Estimated by a model fitted to DFT

Crystal; Method; Remark; Result
HfC(001)/Re(0001) interface; ML-predicted r²SCAN+rVV10; this method has passed no lab check, and failed one on pairs that react; work of interfacial separation per unit area 3.47 J/m²
Pb(001) on Zr-ended Zr2SnC(0001) (211 MAX structure); ML-predicted r²SCAN+rVV10; this method has passed no lab check, and failed one on pairs that react; work of interfacial separation per unit area 2.54 J/m²
TiTe2(0001) [P-3m1] with an ErMg(110) [Pm-3m] overlayer; ML-predicted r²SCAN+rVV10; -; interface separation energy 1.71 J/m²
Rb2S3(110) [Cmc21] with a CaF2(111) [Fm-3m] overlayer; ML-predicted r²SCAN+rVV10; -; interface separation energy 0.29 J/m²